A fitted model's guesses for known or invented materials (not calculations).

With ML-r2SCAN meta-GGA, we obtain for BaTb2Se4 (Pban) a mean κ_lat at 300 K with no phonon–isotope scattering (r2SCAN phonon BTE) of 2.13 W/m-K.